# Approximate values from a learned model for real and hypothetical materials

[ML-r2SCAN] non-crystalline 82HfO2–18BaO (mol%) (remark: a learned potential made the glass): static relative permittivity εr = 17